# Estimates from a network trained on simulations for possibly hypothetical materials (not calculations)

Calculations on ScMn11Al6V6Ga [Imm2] with ML-r²SCAN yield a luminous transmittance of a 10 nm thick film of 22.0 %.

Calculations on BaZr12Bi3N8 [Immm] with ML-r²SCAN yield a luminous transmittance of a 10 nm thick film of 27.9 %.